CaNi4Sn2Ge4 (I-42m); ML-r2SCAN; real part of the dielectric function at 633 nm 1.8
ZrRhPdSn (F-43m); ML-r2SCAN; real part of the dielectric function at 633 nm 9.4
AuIrVTa (No. 36); ML-r2SCAN; real part of the dielectric function at 633 nm 8.4
Ba2Sc3In5SiPd8 (No. 115); ML-r2SCAN; real part of the dielectric function at 633 nm -4.3
Pd2SrP4 (No. 70); ML-r2SCAN; real part of the dielectric function at 633 nm 5.3
AlAuNb4C2 (No. 187); ML-r2SCAN; real part of the dielectric function at 633 nm 1.9
RuCoMn2 (No. 44); ML-r2SCAN; real part of the dielectric function at 633 nm 3.6
Y3Pa4Te2RuSe2 (No. 81); ML-r2SCAN; real part of the dielectric function at 633 nm 0.6
InSr2Ge2 (No. 127); ML-r2SCAN; real part of the dielectric function at 633 nm 0.4
Mn2Ga2Fe2Ni9Ir9 (P63/mmc); ML-r2SCAN; real part of the dielectric function at 633 nm -4.8
Fe9AlBe9Mn2Si9 (No. 2); ML-r2SCAN; real part of the dielectric function at 633 nm 12.2
Zn4AuIr3Y2 (No. 115); ML-r2SCAN; real part of the dielectric function at 633 nm -4.0
FeZr6C4 (No. 63); ML-r2SCAN; real part of the dielectric function at 633 nm 4.8
Cu6HfSc (No. 25); ML-r2SCAN; real part of the dielectric function at 633 nm -1.7
Al4Ni2Cd (No. 166); ML-r2SCAN; real part of the dielectric function at 633 nm -6.2
Co4AlS8 (No. 216); ML-r2SCAN; real part of the dielectric function at 633 nm 9.3
La8Zn2Si (C2/m); ML-r2SCAN; real part of the dielectric function at 633 nm -10.5
Sn8Ga3In3 (No. 12); ML-r2SCAN; real part of the dielectric function at 633 nm -35.6
CoNaAs (No. 129); ML-r2SCAN; real part of the dielectric function at 633 nm 1.3
In5ZnSc (No. 123); ML-r2SCAN; real part of the dielectric function at 633 nm -18.9
MgNi2Al5 (Immm); ML-r2SCAN; real part of the dielectric function at 633 nm -5.9
In4ZrHf (No. 71); ML-r2SCAN; real part of the dielectric function at 633 nm 4.6
Rh4Os4Pr (No. 166); ML-r2SCAN; real part of the dielectric function at 633 nm -11.9
AgCu2Mg (No. 4); ML-r2SCAN; real part of the dielectric function at 633 nm -16.5